ML-r2SCAN with HSE06's shift predicts that amorphous yttrium oxynitride (N/(N+O) = 0.44) (remark: a learned potential made the glass; this method failed a lab check) has an estimated Tauc band gap of 2.95 eV.
ML-r²SCAN gives CuNiTe2 (P-4m2) an unscreened plasma frequency of 4.33 eV.
ML-r2SCAN and r2SCAN+rVV10 gives AgC2As2H4S (P-1) a high-frequency dielectric constant of 5.13.
ML-r2SCAN+D4 predicts that a (101) slab of zinc dichloride (P4_2/nmc) has an IP of 7.89 eV.
ML-r²SCAN predicts that the (231) surface of ZrGa2 (I41/a) has a surface energy γ of 1.43 J/m2.
ML-r²SCAN predicts that Ag2MgGeS4 (I-42m) has a clamped-ion permittivity ε∞ computed with the r2SCAN functional of 5.74.
ML-r²SCAN gives Fe7Co3 (P-6m2) an estimated electronic band gap of 0.00 eV.
ML-r2SCAN+rVV10 with HSE06 band edges gives the ferroelectric orthorhombic HfO2(110)/trigonal CaMg2As2(0001) interface a hole barrier from HfO2 into CaMg2As2 of -3.85 eV.